Estimates, from a fitted model

Columns: ML-estimated volume per atom [Å³]; ML-estimated highest zone-centre phonon frequency [meV]; ML-estimated formation enthalpy [eV atom⁻¹]; ML-estimated rigidity modulus [GPa]; ML-estimated volume modulus [GPa]
NiSb<sub>0.6</sub>P<sub>1.4</sub> = 16.42 51 -0.34 65 120
SiIr4Ga8 (I41/acd) = 15.30 45 -0.48 64 165
Zn<sub>4</sub>BC<sub>8</sub>SOF<sub>2</sub> = 14.13 260 -0.57 20.3 46.6
As<sub>2</sub>H<sub>26</sub>Mn<sub>3</sub>N<sub>8</sub>S<sub>6</sub>Zr<sub>6</sub> = 12.38 260 -0.65 21.6 39.3
BaP2Cl6O5 = 22.3 130 -1.82 8.6 17.1
Ba<sub>3</sub>GeH<sub>2</sub> = 29.2 83 -0.60 14.3 25.3
Au<sub>4</sub>IrSn<sub>2</sub>In<sub>6</sub>Li = 21.3 30 -0.28 26.4 87
ErCaN<sub>5</sub>O<sub>10</sub> = 13.09 190 -1.12 17.0 39.3
MoS<sub>0.22</sub>Se<sub>1.78</sub> (P6<sub>3</sub>/mmc) = 19.82 50 -0.81 35.1 48.7
neodymium indium selenide (NdInSe<sub>3</sub>) = 25.6 27 -1.41 25.9 63
lithium copper nickel oxide (Li<sub>0.08</sub>Cu<sub>0.1515</sub>Ni<sub>0.8585</sub>O<sub>2</sub>) = 10.40 94 -0.85 47.1 99
V4P3 = 13.35 57 -0.84 104 152
aluminum indium lithium phosphide (Al<sub>0.2</sub>In<sub>0.8</sub>Li<sub>3</sub>P<sub>2</sub>) = 17.51 54 -0.72 36.5 45.4
indium cobalt arsenide (In<sub>2</sub>Co<sub>3</sub>As) (Cmc2<sub>1</sub>) = 15.43 37 -0.14 66 135
H1.94F0.06SO4 (P212121) = 11.27 350 -1.29 9.3 17.4
Ti2V2H4O11 = 11.11 280 -2.22 30.9 54
Ta<sub>6</sub>HI<sub>11</sub> = 32.4 72 -0.51 10.3 19.6
magnesium aluminum cobalt silicide (Mg<sub>3</sub>Al<sub>9</sub>CoSi<sub>5</sub>) (P-62m) = 16.85 49 -0.15 44.0 84
Cu<sub>2</sub>AlYSr<sub>2</sub>O<sub>7</sub> = 12.62 89 -2.65 68 115
yttrium germanide (YGe<sub>2</sub>) = 20.6 30 -0.66 32.5 76
BaNd<sub>0.4</sub>La<sub>1.6</sub>Ti<sub>3</sub>O<sub>10</sub> = 12.89 110 -3.54 72 126
rubidium iron silver fluoride (Rb<sub>2</sub>FeAgF<sub>6</sub>) = 16.20 65 -2.53 19.2 52
Ge<sub>16</sub>H<sub>8</sub>ClI<sub>4</sub>O<sub>4</sub>S<sub>8</sub> = 22.0 230 -0.42 9.7 16.2
Sn<sub>4</sub>YBa<sub>6</sub>Te<sub>9</sub>F<sub>13</sub> = 25.3 51 -2.52 17.1 34.2
Ag<sub>5</sub>NiO<sub>2</sub>N = 14.06 81 -0.14 25.8 95
As<sub>10</sub>Cd<sub>19</sub>Cl<sub>18</sub> (P-1) = 25.4 34 -0.82 13.7 35.2
Rb2Hg2PtCl8 = 28.2 43 -1.21 7.3 16.4
calcium neodymium arsenide (Ca<sub>3.5</sub>Nd<sub>0.5</sub>As<sub>3</sub>) = 26.1 31 -1.33 31.7 51
bismuth iron chloride (Bi<sub>2</sub>Fe<sub>5</sub>Cl<sub>21</sub>) = 26.0 47 -1.01 8.3 16.4
MnAs<sub>2</sub>HPb<sub>2</sub>O<sub>9</sub> = 13.64 180 -1.51 26.9 59
P<sub>0.98</sub>Si<sub>0.02</sub> = 21.2 71 -0.03 19.2 24.7
NaCO2N5 = 12.88 310 -0.25 9.2 18.4